1. Li1 Mo2 Na1 Nb2 O12 (space group C2/m): ML-r²SCAN+rVV10 E_f -2.50 eV per atom
2. amorphous In44Sb14S27Se15: ML-r²SCAN+rVV10 (remark: a learned potential made the glass) elastic modulus 38.8 GPa
3. Ag1 Ga1 Ge1 O4 (space group R3̄): ML-DFT-r2SCAN estimated bandgap 1.82 eV
4. Cd1 La1 Rb1 Se3(0 4 1) (space group Cmcm), from the bulk band edges: ML-DFT-HSE06 ionisation energy 5.53 eV
5. C2 Co1 Mn1 Y1(1110) (space group I4̄m2): ML-RPBE ΔE_OH* (RPBE) -1.45 eV
6. a-Al₂O₃–Ir₃Sb interface: ML-DFT-r2SCAN (remark: a learned potential made the glass; this method failed a lab check) Φ_m,eff 4.84 eV
7. Y₂SiO₅(001)/Pd(111) interface: ML-r²SCAN+rVV10 (remark: this method failed a lab check) ideal work of separation (W_sep) 1.12 J/m2
8. amorphous 87SiO₂-13Nb₂O₅ (mol%): ML-DFT-r2SCAN (remark: a learned potential made the glass) static dielectric constant ε_0 5.57
9. Lu1 Mo1 N3 (space group C2/c): ML-r²SCANh (remark: without LO-TO splitting) ω_max(Γ) 1016 1/cm
10. Mg2PN3 (space group Cmc21), C on N's site, in the growth that favours it most: ML-r²SCAN with HSE06 band edges (remark: further charges may be stable) ΔH_f (E_F = E_VBM + E_g/2) 1.23 eV
11. Ge12 O48 Pb1 Si11 (space group P1): ML-r²SCAN, quasi-harmonic to first order r²SCAN orientation-averaged coefficient of linear thermal expansion at 300 K 5.4 ppm/°C
12. a-HfO₂–Co₃Zn interface: ML-DFT-r2SCAN (remark: a learned potential made the glass) work per unit area to separate the interface without relaxation 1.43 J/m2
13. In4 Mo1 O10 Zn1 (space group P1̄): ML-DFT-r2SCAN E_f -1.83 eV per atom
14. a-Ge₂₅Sb₈As₁₃Se₄₀S₁₄: ML-r²SCAN+D3 (remark: a learned potential made the glass) estimated E_g excluding tail states 1.62 eV
15. a-Ge₅₄Ti₃₆Si₁₀: ML-DFT-r2SCAN (remark: a learned potential made the glass; the modulus is about 15% above a fully relaxed glass's) elastic modulus 106 GPa
16. Na1 S2 Sc1 (space group R3̄c), for T = 300 K: ML-DFT-r2SCAN phonon thermal conductivity of the isotopically pure crystal 5.3 W/mK